## MnRh2Ge2 (I4/mmm)
ML-r2SCAN meta-GGA results
remark: without LO-TO splitting
top optical phonon: 273 cm⁻¹

## CsCaP3O9 (P-1)
ML-r2SCAN meta-GGA results
remark: without LO-TO splitting
top optical phonon: 1307 cm⁻¹

## CrO3 (P21, no. 4)
ML-r2SCAN meta-GGA results
remark: without LO-TO splitting
top optical phonon: 1107 cm⁻¹

## Y3Al5O12 (Pbcn, no. 60)
ML-r2SCAN meta-GGA results
remark: without LO-TO splitting
top optical phonon: 893 cm⁻¹

## KNa2Mn3F9 (P-1, no. 2)
ML-r2SCAN+U results
remark: without LO-TO splitting
top optical phonon: 463 cm⁻¹

## PtAu2O5 (P21/c, no. 14)
ML-r2SCANh results
remark: without LO-TO splitting
top optical phonon: 726 cm⁻¹

## Y3Nb2VO12 (Pnnm, no. 58)
ML-HSE06 hybrid DFT results
remark: without LO-TO splitting
top optical phonon: 937 cm⁻¹

## C3H2N6O2 (P212121, no. 19)
ML-r2SCAN meta-GGA results
remark: without LO-TO splitting
top optical phonon: 3226 cm⁻¹

## SnSiO3 (P-31m, no. 162)
ML-r2SCAN+rVV10 results
remark: without LO-TO splitting
top optical phonon: 897 cm⁻¹

## MgMn2Sb2 (P-3m1, no. 164)
ML-r2SCAN+rVV10 results
remark: without LO-TO splitting
top optical phonon: 222 cm⁻¹

## Sc4C3 (R-3m)
ML-r2SCAN meta-GGA results
remark: without LO-TO splitting
top optical phonon: 623 cm⁻¹

## AlIn2Ga3Sb6 (P4/n, no. 85)
ML-HSEsol results
remark: without LO-TO splitting
top optical phonon: 305 cm⁻¹

## CuGa2Te4 (Fd-3m, no. 227)
ML-r2SCAN meta-GGA results
remark: without LO-TO splitting
top optical phonon: 203 cm⁻¹

## ordered Y2S1.5Se1.5 (R3m, no. 160)
ML-r2SCAN+rVV10 results
remark: without LO-TO splitting
top optical phonon: 303 cm⁻¹

## C17H15NO3 (P-1, no. 2)
ML-PBEsol+U results
remark: without LO-TO splitting
top optical phonon: 3077 cm⁻¹

## AgAu2HfSe4 (C2/c, no. 15)
ML-HSEsol results
remark: without LO-TO splitting
top optical phonon: 236 cm⁻¹